Predictions of a model fitted to DFT for known or invented materials (not calculations)

| Formula | Symmetry | System | Functional | Energy of formation [eV] |
|---|---|---|---|---|
| monoclinic MgB2O4 | P2_1, No. 4 | neutral missing B atom, B-rich regime | ML-r2SCAN meta-GGA | 9.91 |
| orthorhombic Y6Ga2Al | Immm, No. 71 | neutral missing Ga atom, Ga-rich regime | ML-r2SCAN meta-GGA | 2.21 |
| tetragonal BaTl2VO4F | I4/mcm, No. 140 | neutral missing Ba atom, Ba-rich regime | ML-r2SCAN meta-GGA | 9.07 |
| monoclinic Tl3Pm2ScS6 | C2/m, No. 12 | neutral missing Tl atom, Tl-rich regime | ML-r2SCAN+rVV10 | 1.17 |
| Li4CdGe2Te3S4 | C2 | neutral S vacancy, S-rich | ML-r2SCAN+rVV10 | 2.10 |
| monoclinic Cu7Ag | C2/m, No. 12 | neutral missing Ag atom, Ag-rich regime | ML-r2SCAN meta-GGA | 0.83 |
| TbSrSe3 | R-3 | neutral Se vacancy, Se-rich | ML-HSE06+D3 | 0.61 |
| tetragonal TaMo2 | P4/mmm, No. 123 | neutral missing Ta atom, Ta-rich regime | ML-r2SCAN meta-GGA | 3.99 |
| trigonal Ca2CdSn2Pb3Cl16 | P3m1, No. 156 | neutral missing Cl atom, Cl-rich regime | ML-r2SCAN+rVV10 | 3.28 |
| tetragonal Li3Cd8VS12 | P-4, No. 81 | neutral missing S atom, S-rich regime | ML-r2SCAN meta-GGA | 1.82 |
| orthorhombic Y3Cr5Ir3Rh | Imm2, No. 44 | neutral missing Y atom, Y-rich regime | ML-r2SCAN meta-GGA | 3.82 |
| orthorhombic Ca3Al5 | Cmcm, No. 63 | neutral missing Al atom, Al-rich regime | ML-r2SCAN meta-GGA | 1.31 |
| trigonal RbKNaAs | P-3m1, No. 164 | neutral missing Na atom, Na-rich regime | ML-r2SCAN meta-GGA | 1.13 |
| monoclinic KSbSe3 | P2_1, No. 4 | neutral missing Se atom, Se-rich regime | ML-r2SCAN+rVV10 | 0.72 |
| tetragonal Ni7InP2 | I4/mmm, No. 139 | neutral missing In atom, In-rich regime | ML-r2SCAN+rVV10 | 2.24 |
| La2ScAu2As4 | Cm | neutral Sc vacancy, Sc-rich | ML-r2SCAN meta-GGA | 5.20 |
| triclinic CaNiSn2O6 | P1, No. 1 | neutral missing Ni atom, Ni-rich regime | ML-r2SCAN+U | 4.94 |
| monoclinic MgAl2SiO6 | C2/m, No. 12 | neutral missing O atom, O-rich regime | ML-r2SCAN meta-GGA | 6.46 |
| triclinic GeMo7P6N4 | P-1, No. 2 | neutral missing P atom, P-rich regime | ML-r2SCAN meta-GGA | 1.96 |
| tetragonal IrV7 | P4/mmm, No. 123 | neutral missing vanadium atom, V-rich regime | ML-r2SCAN meta-GGA | 2.95 |
| tetragonal La3C4 | P4/mnc, No. 128 | neutral missing La atom, La-rich regime | ML-r2SCAN meta-GGA | 2.77 |
| tetragonal Rb2TlCu6Se6 | I4/mmm, No. 139 | neutral missing Se atom, Se-rich regime | ML-r2SCAN meta-GGA | 1.58 |
| GdN | F-43m | neutral Gd vacancy, Gd-rich | ML-r2SCAN meta-GGA | 8.17 |
| monoclinic La6Ni3Pt | P2_1/m, No. 11 | neutral missing Ni atom, Ni-rich regime | ML-r2SCAN meta-GGA | 0.65 |